TiS on Ge(001) by ML-r²SCAN with HSE06 band edges (remark: this method failed a lab check) -> Schottky barrier to the conduction band 0.62 eV
MgTi₃Cd₂Se₁₈ (Imm2, #44), neutral vacancy on the Se sublattice (VSe), Se-rich by ML-r²SCAN+rVV10 -> ΔEf 0.37 eV